A fitted model's guesses for known or invented materials:

[ML-r²SCAN+rVV10] monolayer ZrNCl on Sn(101): work of adhesion W_adh for rigid separation = 0.26 J m⁻²
[ML-r²SCAN+rVV10] monolayer arsenene on Au(110): work of adhesion W_adh for rigid separation = 1.00 J m⁻²
[ML-r²SCAN+rVV10] monolayer SnSe on As(01-12): work of adhesion W_adh for rigid separation = 0.44 J m⁻²
[ML-r²SCAN+rVV10] α-In₂Se₃ monolayer (octahedral In down)/TiN (100): work of adhesion W_adh for rigid separation = 1.04 J m⁻²
[ML-r²SCAN+rVV10] MoSe₂ monolayer/Bi (01-12): work of adhesion W_adh for rigid separation = 0.36 J m⁻²
[ML-r²SCAN+rVV10] SnS monolayer/As (0001): work of adhesion W_adh for rigid separation = 0.34 J m⁻²
[ML-r²SCAN+rVV10] monolayer PdSe2 on Pt(111): work of adhesion W_adh for rigid separation = 1.78 J m⁻²
[ML-r²SCAN+rVV10] BiOI monolayer/1T-TaSe₂: work of adhesion W_adh for rigid separation = 0.24 J m⁻²
[ML-r²SCAN+rVV10] GaTe monolayer/Zn (0001): work of adhesion W_adh for rigid separation = 0.35 J m⁻²
[ML-r²SCAN+rVV10] SnS monolayer/In (101): work of adhesion W_adh for rigid separation = 0.50 J m⁻²
[ML-r²SCAN+rVV10] BiOBr monolayer/Ti (0001): work of adhesion W_adh for rigid separation = 2.52 J m⁻²
[ML-r²SCAN+rVV10] BiOBr monolayer/Ga (010): work of adhesion W_adh for rigid separation = 0.23 J m⁻²
[ML-r²SCAN+rVV10] Bi₂Te₃ monolayer/PtTe: work of adhesion W_adh for rigid separation = 0.31 J m⁻²
[ML-r²SCAN+rVV10] ZrSe₃ monolayer/CuZn (110): work of adhesion W_adh for rigid separation = 1.11 J m⁻²
[ML-r²SCAN+rVV10] PtTe₂ monolayer/VSe₂: work of adhesion W_adh for rigid separation = 0.32 J m⁻²
[ML-r²SCAN+rVV10] MoSe₂ monolayer/Ag (111): work of adhesion W_adh for rigid separation = 0.71 J m⁻²
[ML-r²SCAN+rVV10] monolayer GeS on Bi(0001): work of adhesion W_adh for rigid separation = 0.36 J m⁻²
[ML-r²SCAN+rVV10] MoTe₂ monolayer/Pt (100): work of adhesion W_adh for rigid separation = 1.73 J m⁻²
[ML-r²SCAN+rVV10] GaSe monolayer/Re (10-10): work of adhesion W_adh for rigid separation = 2.01 J m⁻²
[ML-r²SCAN+rVV10] PtTe₂ monolayer/W (111): work of adhesion W_adh for rigid separation = 2.94 J m⁻²
[ML-r²SCAN+rVV10] MoS₂ monolayer/Ta₂Se: work of adhesion W_adh for rigid separation = 0.35 J m⁻²
[ML-r²SCAN+rVV10] MoSSe monolayer (Se side down)/TiC (100): work of adhesion W_adh for rigid separation = 0.45 J m⁻²
[ML-r²SCAN+rVV10] monolayer GaS on Pb(110): work of adhesion W_adh for rigid separation = 0.28 J m⁻²
[ML-r²SCAN+rVV10] monolayer PbI2 on Ag(111): work of adhesion W_adh for rigid separation = 0.40 J m⁻²
[ML-r²SCAN+rVV10] monolayer SnSe2 on Ir(111): work of adhesion W_adh for rigid separation = 2.80 J m⁻²
[ML-r²SCAN+rVV10] SnSe₂ monolayer/Ru (11-20): work of adhesion W_adh for rigid separation = 6.39 J m⁻²
[ML-r²SCAN+rVV10] PtTe₂ monolayer/Cr (100): work of adhesion W_adh for rigid separation = 3.01 J m⁻²
[ML-r²SCAN+rVV10] SnSe₂ monolayer/Al (110): work of adhesion W_adh for rigid separation = 5.99 J m⁻²
[ML-r²SCAN+rVV10] MoS₂ monolayer/V (110): work of adhesion W_adh for rigid separation = 2.55 J m⁻²
[ML-r²SCAN+rVV10] α-In₂Se₃ monolayer (tetrahedral In down)/ZrSiS: work of adhesion W_adh for rigid separation = 0.29 J m⁻²
[ML-r²SCAN+rVV10] monolayer MoSi2N4 on TiSe2: work of adhesion W_adh for rigid separation = 0.29 J m⁻²
[ML-r²SCAN+rVV10] monolayer MoTe2 on Ag(110): work of adhesion W_adh for rigid separation = 0.80 J m⁻²